Surrogate-model predictions for known or invented materials.

ML-r²SCAN gives crystalline W3TiN4 on top of HfO2 (remark: a learned potential made the glass; this method failed a lab check) an effective work function of 4.21 eV.

ML-r²SCAN gives Zr3W on top of ZrO2 (remark: a learned potential made the glass; this method failed a lab check) an effective work function of 3.71 eV.

ML-r²SCAN predicts that crystalline W3MoN4 on top of Al2O3, with 2 O/nm² at the interface (remark: a learned potential made the glass; this method failed a lab check) has an effective work function of 4.91 eV.

ML-r²SCAN gives OsSi on top of HfO2 (remark: a learned potential made the glass; this method failed a lab check) an effective work function of 4.00 eV.

ML-r²SCAN gives Co3Rh on top of HfO2 (remark: a learned potential made the glass; this method failed a lab check) an effective work function of 4.42 eV.

ML-r²SCAN gives Mo3Sb on top of ZrO2 (remark: a learned potential made the glass; this method failed a lab check) an effective work function of 4.21 eV.

ML-r²SCAN gives largely disordered PdMg on top of ZrO2 (remark: a learned potential made the glass; this method failed a lab check) an effective work function of 3.73 eV.

ML-r²SCAN predicts that crystalline AuPt on top of ZrO2 (remark: a learned potential made the glass; this method failed a lab check) has an effective work function of 5.17 eV.

ML-r²SCAN gives crystalline IrCo on top of HfO2 (remark: a learned potential made the glass; this method failed a lab check) an effective work function of 4.84 eV.

ML-r²SCAN predicts that crystalline HfW on amorphous Al2O3 (remark: a learned potential made the glass; this method failed a lab check) has an effective work function of 3.83 eV.

ML-r²SCAN predicts that Ca3Ti on top of SiO2 (remark: a learned potential made the glass; this method failed a lab check) has an effective work function of 3.01 eV.

ML-r²SCAN gives crystalline YZrN2 on amorphous HfO2 with 4.5 O/nm² between them (remark: a learned potential made the glass; this method failed a lab check) an effective work function of 4.03 eV.

ML-r²SCAN gives crystalline Nb3MoC4 on top of Al2O3 (remark: a learned potential made the glass; this method failed a lab check) an effective work function of 4.10 eV.

ML-r²SCAN gives crystalline NbCa on top of ZrO2, with 2 O/nm² at the interface (remark: a learned potential made the glass; this method failed a lab check) an effective work function of 3.48 eV.

ML-r²SCAN gives Au3Pt on top of Al2O3 (remark: a learned potential made the glass; this method failed a lab check) an effective work function of 5.19 eV.

ML-r²SCAN predicts that largely disordered HfBa on top of ZrO2, with 2 O/nm² at the interface (remark: a learned potential made the glass; this method failed a lab check) has an effective work function of 3.44 eV.

ML-r²SCAN predicts that Cr3Al on top of ZrO2 (remark: a learned potential made the glass; this method failed a lab check) has an effective work function of 3.94 eV.

ML-r²SCAN predicts that W3Ti on top of Al2O3, with 7 O/nm² at the interface (remark: a learned potential made the glass; this method failed a lab check) has an effective work function of 4.53 eV.

ML-r²SCAN gives Ga3La on top of ZrO2 (remark: a learned potential made the glass; this method failed a lab check) an effective work function of 3.61 eV.

ML-r²SCAN gives crystalline NbTaN2 on top of ZrO2 (remark: a learned potential made the glass; this method failed a lab check) an effective work function of 3.89 eV.

ML-r²SCAN gives InTc on amorphous ZrO2 (remark: a learned potential made the glass; this method failed a lab check) an effective work function of 4.04 eV.

ML-r²SCAN gives crystalline Mo3ScN4 on top of HfO2, with 4.5 O/nm² at the interface (remark: a learned potential made the glass; this method failed a lab check) an effective work function of 4.96 eV.

ML-r²SCAN predicts that crystalline MoHfN2 on amorphous Al2O3 with 2 O/nm² between them (remark: a learned potential made the glass; this method failed a lab check) has an effective work function of 4.29 eV.

ML-r²SCAN gives Co3Ga on top of Al2O3 (remark: a learned potential made the glass; this method failed a lab check) an effective work function of 4.25 eV.

ML-r²SCAN gives Ru3Mn on amorphous HfO2 with 2 O/nm² between them (remark: a learned potential made the glass; this method failed a lab check) an effective work function of 4.51 eV.

ML-r²SCAN predicts that LuSn on top of HfO2 (remark: a learned potential made the glass; this method failed a lab check) has an effective work function of 3.32 eV.

ML-r²SCAN gives crystalline La3Ti on amorphous Al2O3 with 2 O/nm² between them (remark: a learned potential made the glass; this method failed a lab check) an effective work function of 3.20 eV.

ML-r²SCAN predicts that largely disordered AgIn on amorphous HfO2 (remark: a learned potential made the glass; this method failed a lab check) has an effective work function of 4.02 eV.

ML-r²SCAN predicts that crystalline BeZrN2 on amorphous ZrO2 with 2 O/nm² between them (remark: a learned potential made the glass; this method failed a lab check) has an effective work function of 3.85 eV.

ML-r²SCAN gives crystalline Ta3Zn on top of ZrO2 (remark: a learned potential made the glass; this method failed a lab check) an effective work function of 3.67 eV.

ML-r²SCAN gives crystalline HfZrN2 on top of ZrO2, with 4.5 O/nm² at the interface (remark: a learned potential made the glass; this method failed a lab check) an effective work function of 3.79 eV.

ML-r²SCAN gives W3Sc on top of SiO2 (remark: a learned potential made the glass; this method failed a lab check) an effective work function of 3.58 eV.